Estimates for ideal, clean interfaces

- P42/mnm IrO2(110) on P21/c Ag2SiS3(001): surrogate r2SCAN+rVV10 (remark: this method failed a lab check: work of separation) work per unit area to separate the interface into two free surfaces 0.9 J m⁻²